Rough figures, taken from calculations and perturbed at random

With approximate HSE06, we obtain for the C(N)-Fᵢ complex in GaN (remark: C_N–F_i can rearrange into a lower defect; F_i can rearrange into a lower defect) a binding energy (positive if they attract) (C_N(-1) + F_i(-1) → C_N–F_i(-2)) of -0.38 eV.